Estimates, from a fitted model

compound | ML-estimated formation enthalpy [eV/atom]
SrBe13 is -0.04
SBr4 is -0.13
Na10N3Br is -0.35
Rb2SnI4 is -1.15
Na3CrSi2O7 is -2.68
Zr3Sc4O12 is -3.86
Mg(GaH4)2 (P-3m1) is 0.00
TbI2F is -2.53
Cs6K3Y3Cl24I2 is -2.08
ScBr3 is -1.99
CdSeO4 is -1.09
InY3 is -0.42
germanium(II) chloride is -0.91
dibarium germanate is -2.83
FeWO3 is -1.83
thallium(I) triiodide is -0.34
Y6IrO11 is -3.38
Ca3Al is -0.20
SrCeSi9N14 is -1.38
Ba3Ga2O6 is -2.73
Al5Pb3 is 0.07
Mn4P2O9 is -2.42
KCuSe2 is -0.67
Ag2ZnF4 is -1.75
Gd2B5F21 is -3.48
Hg3Se2ICl is -0.44
GeIn2Te4 is -0.31
orthorhombic DyO3Ru (Pnma) is -2.53
Sn3Ir is -0.30
Mn5.8Cu0.2N5.4 is -0.40
H2HgS2 is -0.15
IrBi3 is -0.13